# Estimates from a network trained on simulations for possibly hypothetical materials

- tetragonal NbAgF6 (space group P4_2/mcm): ML-DFT (r2SCAN) incompressibility 31.6 GPa
- amorphous Si-doped MgO (22 cation % Si): ML-DFT (r2SCAN) (remark: a learned potential made the glass) predicted band gap E_g including band-tail states 3.79 eV
- Ti-doped Cu at 700 K: ML-DFT (r2SCAN) GB segregation free energy -0.43 eV
- trigonal U3Sr6Rb3Ge6O26 (space group P321): ML-r2SCAN+U electron effective mass m* 4.1 m_0
- MoSSe monolayer (S side down) in contact with ZrSiS: ML-r2SCAN+rVV10 with HSE06 band edges (remark: this method failed a lab check) electron Schottky barrier 0.55 eV
- C15 ZrW2(110) on a trigonal MgAl2C2(10-11) substrate: ML-r2SCAN+rVV10 with HSE06 band edges (remark: this method failed a lab check) electron Schottky barrier 1.21 eV
- Pt4Ca3 (space group C2/c), (100) surface: ML-DFT (r2SCAN) work function φ 2.95 eV
- M-terbium orthotantalate, at 300 K: ML-DFT (r2SCAN) κ_lat without phonon-isotope scattering 5.7 W/m-K
- orthorhombic BiCu2Sr2 (space group Immm), (110) slab: ML-DFT (PBEsol) work function φ 2.77 eV
- chalcopyrite AgAlTe2(103) covered by tetragonal ZrH2(112): ML-r2SCAN+rVV10 (remark: this method failed a lab check) separation work 1.37 J/m2
- monoclinic FeY2Si4 (space group C2/m): ML-DFT (r2SCAN) electron-phonon resistivity at 300 K 65 uOhm cm
- orthorhombic Nb5SiSb2 (space group Pnma): ML-r2SCAN+rVV10, from the Fermi surface ⟨ω_p⟩ 2.80 eV